Machine-learning estimates, not calculations

Compound & Functional & Remark & Interface separation energy [J/m²] \\
\hline
palladium(001) bonded to tetragonal zirconia-structured hafnium oxide (001) & ML-estimated r²SCAN+rVV10 & this method failed a lab check: a work of adhesion's change between two substrates & 1.3 \\